SrLaMnTaO6 (Pc) / ML-r²SCAN+U / F_vib(200 K) 41.7 meV/atom
BaHf(BO3)2 (R-3c) / ML-r²SCAN / F_vib(200 K) 79.2 meV/atom
Cu3NiO4 (P-43m) / ML-r²SCAN / F_vib(200 K) 48.0 meV/atom
AsON (P6_3/mcm) / ML-r²SCAN / F_vib(200 K) 70.0 meV/atom
SrZn3Te4 (Amm2) / ML-r²SCAN+rVV10 / F_vib(200 K) -17.2 meV/atom
YTi2S (Cmmm) / ML-r²SCAN / F_vib(200 K) 23.9 meV/atom
CrGaTeO6 (P4_2nm) / ML-r²SCAN+U / F_vib(200 K) 72.4 meV/atom
Ga5As4P (R3m) / ML-r²SCAN+rVV10 / F_vib(200 K) 16.1 meV/atom
Sr3Y2Ge3O12 (Ia-3d) / ML-r²SCAN / F_vib(200 K) 53.0 meV/atom
BaIn3(BO3)4 (R32) / ML-r²SCAN / F_vib(200 K) 77.5 meV/atom
HgMnSeS (R3m) / ML-r²SCAN / F_vib(200 K) -11.5 meV/atom
Na2O2 (P-62m) / ML-r²SCAN / F_vib(200 K) 42.4 meV/atom
NiIn2O5 (Pnma) / ML-r²SCAN+U / F_vib(200 K) 55.5 meV/atom
Rb2NdGa4Br3O16 (P6_3) / ML-r²SCAN / F_vib(200 K) 48.0 meV/atom
In2SbN (I-42d) / ML-r²SCAN+rVV10 / F_vib(200 K) 10.6 meV/atom
Tl2YNpCl8 (P2/m) / ML-r²SCAN+rVV10 / F_vib(200 K) -14.4 meV/atom
Ta4Ir5OsO20 (Ama2) / ML-r²SCAN / F_vib(200 K) 62.6 meV/atom
Co3In (Pm-3m) / ML-r²SCAN / F_vib(200 K) 8.6 meV/atom
SrAg2IrSe4 (I222) / ML-r²SCAN+rVV10 / F_vib(200 K) -16.4 meV/atom
KSbBr3 (C2/m) / ML-r²SCAN+U+rVV10 / F_vib(200 K) -29.9 meV/atom
V6CrFe2Ir2 (I4_1/amd) / ML-r²SCAN / F_vib(200 K) 20.7 meV/atom
ZnBr2 (Pna2_1) / ML-r²SCAN+rVV10 / F_vib(200 K) -15.3 meV/atom
tetragonal MoB / ML-r²SCAN / F_vib(200 K) 65.9 meV/atom
Ba2W3O8 (P6_3mc) / ML-r²SCAN+U / F_vib(200 K) 46.7 meV/atom
Sr5Ho8Zn4O21 (I4/m) / ML-r²SCAN / F_vib(200 K) 38.1 meV/atom
CsDyMgSe3 (Cmcm) / ML-r²SCAN+rVV10 / F_vib(200 K) -8.9 meV/atom
La2Cd2O5 (C2/m) / ML-r²SCAN / F_vib(200 K) 26.8 meV/atom
LiLaNiSn (F-43m) / ML-r²SCAN / F_vib(200 K) 0.3 meV/atom
Ti6Fe2Co8N3 (R3m) / ML-r²SCAN / F_vib(200 K) 38.5 meV/atom
Li8NbAl24O40 (P3m1) / ML-r²SCAN / F_vib(200 K) 84.8 meV/atom
Na2SiGeTe3Se2 (P-1) / ML-r²SCAN+rVV10 / F_vib(200 K) -10.6 meV/atom
AsSbO5 (C2/c) / ML-r²SCAN / F_vib(200 K) 69.7 meV/atom